Compound; Theory; Remark; Result
amorphous SiO₂–Sc₂O₃–MgO (52.1 mol% SiO₂, 21.2 mol% Sc₂O₃, 26.7 mol% MgO); ML-HSE; a learned potential made the glass; predicted gap with tail states 5.5 eV
amorphous Se₆₉Te₁₇Si₁₄; ML-r²SCAN+D3; a learned potential made the glass; predicted bandgap energy with band tails omitted 1.5 eV
amorphous La₀.₄Sc₀.₃₁Si₀.₂₉O₀.₈₇N₀.₅₁; ML-HSE; a learned potential made the glass; predicted gap with tail states 3.7 eV
amorphous Si₀.₆₇La₀.₂₁Sc₀.₁₂O₁.₅₅N₀.₁₉; ML-r²SCAN; a learned potential made the glass; predicted gap with tail states 3.7 eV